Machine-learning estimates, not calculations

compound, space group, case, method, remark, transition level above valence band (0/-1) [eV]
2H-MoS2, P63/mmc, complex of Ag replacing a Mo atom and a Mn interstitial, ML-predicted HSE06, shallow levels aren't counted, 0.64